Estimated by a model fitted to DFT

Crystal	Method	Remark	Work of separation [J/m²]
TiAl₃(001)/Sc₂C(0001) interface	ML-predicted r²SCAN+rVV10	-	3.1
Fm-3m ZrB12(111) on R-3c NaNO3(0001)	ML-predicted r²SCAN+rVV10	this method failed a lab check: work of separation	1.63